# ML estimates for real and hypothetical materials

Rb2SiTe3O12 (R-3m) was studied in ML-DFT (r2SCAN), where its me* equals 0.37 m_e. Rb2Na6SnPb7Cl24 (R32) was studied in ML-r2SCAN+rVV10, where its me* equals 1.26 m_e. MgGa3SnGeSe8 (P-1) was studied in ML-r2SCAN+rVV10, without spin-orbit coupling, over all directions, where its me* equals 0.92 m_e. K6CaHg4Se4 (P-43m) was studied in ML-r2SCAN+rVV10, where its me* equals 0.73 m_e. Within ML-r2SCAN+rVV10, Al2Ge5O13 (R-3c) is found to have a me* of 0.33 m_e. Nd2Mo2O7 (I41/a) was studied in ML-r2SCAN+U, where its me* equals 1.63 m_e. Within ML-DFT (r2SCAN), Zn2Cu3Bi3Pt3S11 (I4_1/a) is found to have a me* of 0.57 m_e. Within ML-DFT (r2SCAN), La3Sc2AlO9 (P2_1/c) is found to have a me* of 2.24 m_e. Within ML-DFT (r2SCAN), Cu2BeSiSe4 (I-4) is found to have a me* of 0.37 m_e. Within ML-r2SCAN+rVV10, HgNpSnBr6 (P312) is found to have a me* of 20.5 m_e. K4Li2PaAgTe6 (P2/m) was studied in ML-DFT (r2SCAN), where its me* equals 14.5 m_e. Within ML-r2SCAN+rVV10, K2RbLi6As3Br18 (Pa-3) is found to have a me* of 2.18 m_e. Sr2OSe (Pnma) was studied in ML-r2SCAN+rVV10, where its me* equals 0.37 m_e. Within ML-r2SCAN+rVV10, Ba2N2Te (C2/c) is found to have a me* of 0.95 m_e. Within ML-DFT (r2SCAN), Cs2TlBiF8 (C2) is found to have a me* of 1.74 m_e. CsMg4Sb3 (I4_1/acd) was studied in ML-r2SCAN+rVV10, where its me* equals 0.41 m_e.